Learned estimates of DFT results

- RuAs₂(010) contacted by TaS₂(0001): ML-r²SCAN+rVV10 with HSE06 band edges (remark: this method failed a lab check) electron barrier 0.07 eV
- AlAs(110) contacted by AuSn₄(010): ML-r²SCAN+rVV10 with HSE06 band edges (remark: this method failed a lab check) electron barrier 1.04 eV
- Fm-3m YH2(110) on Fm-3m CaO(100): ML-r²SCAN+rVV10 with HSE06 band edges (remark: this method failed a lab check) electron barrier 1.19 eV
- HfS₃(001) contacted by WN(10-10): ML-r²SCAN+rVV10 with HSE06 band edges (remark: this method failed a lab check) electron barrier 0.42 eV
- ZnF₂(100) contacted by Nb₃Ge(111): ML-r²SCAN+rVV10 with HSE06 band edges (remark: this method failed a lab check) electron barrier 1.11 eV
- InN(0001)A contacted by Al(110): ML-r²SCAN+rVV10 with HSE06 band edges (remark: this method failed a lab check) electron barrier -0.69 eV
- Si₂N₂O(010) contacted by Tb(10-11): ML-r²SCAN+rVV10 with HSE06 band edges (remark: this method failed a lab check; 4f levels left out) electron barrier 3.12 eV
- LaSb₅O₁₂(10-11) contacted by Pd₇Se₂(100): ML-r²SCAN+rVV10 with HSE06 band edges (remark: this method failed a lab check) electron barrier 2.05 eV
- CuScO₂(10-10) contacted by PrH₂(111): ML-r²SCAN+rVV10 with HSE06 band edges (remark: this method failed a lab check; 4f levels left out) electron barrier 1.08 eV
- Zn₂PN₃(100) contacted by IrO₂(100): ML-r²SCAN+rVV10 with HSE06 band edges (remark: this method failed a lab check) electron barrier 2.86 eV
- rhombohedral InSe(0001) contacted by NbSb₂(20-1): ML-r²SCAN+rVV10 with HSE06 band edges (remark: this method failed a lab check) electron barrier 0.22 eV
- I4/mcm CuAl2(110) on P63mc GaN(11-20): ML-r²SCAN+rVV10 with HSE06 band edges (remark: this method failed a lab check) electron barrier 0.96 eV
- Cu₂CdSnTe₄(001) contacted by MoB₂(10-14): ML-r²SCAN+rVV10 with HSE06 band edges (remark: this method failed a lab check) electron barrier 0.20 eV
- hexagonal BN(0001) contacted by Rh₂P(100): ML-r²SCAN+rVV10 with HSE06 band edges (remark: this method failed a lab check) electron barrier 2.47 eV
- Ge₂ON₂(010) contacted by VTc(100): ML-r²SCAN+rVV10 with HSE06 band edges (remark: this method failed a lab check) electron barrier 1.30 eV
- Co₃O₄(111) contacted by LiTl(100): ML-r²SCAN+rVV10 with HSE06 band edges (remark: this method failed a lab check) electron barrier 1.15 eV